| Formula | Symmetry | Functional | Solar absorptivity of the opaque material [%] |
|---|---|---|---|
| Mg3Fe | Pnma | ML-DFT-r2SCAN | 32.6 |
| SnTi₄SbP₂ | P6̄m2 | ML-DFT-r2SCAN | 46.5 |
| intermetallic Y₂Pd₂Pb | P4/mbm | ML-DFT-r2SCAN | 41.5 |
| intermetallic Hf₃TaAl₈ | R3m | ML-DFT-r2SCAN | 41.8 |
| intermetallic Ba₅Al₅Zn₂Ga | Pbam | ML-DFT-r2SCAN | 46.3 |
| Ag₁₄Co₄Ga₂₉Hf₂₁Nd | C2/m | ML-DFT-r2SCAN | 42.8 |
| intermetallic Mg₂Pt₂Bi | P4/mbm | ML-DFT-r2SCAN | 27.2 |
| intermetallic CrTa₃Ga₂ | P4/mmm | ML-DFT-r2SCAN | 43.1 |
| Hf5Ti5InC8 | P1 | ML-DFT-r2SCAN | 50.7 |
| Ag₂Co₃Sr₂Ba₂Ge₄ | P4/mmm | ML-DFT-r2SCAN | 51.2 |
| Mg₂PtAs₃ (magnesium platinum arsenide) | Fmmm | ML-r2SCAN+rVV10 | 51.2 |
| intermetallic MgPd₂Tl | P4/mmm | ML-DFT-r2SCAN | 29.2 |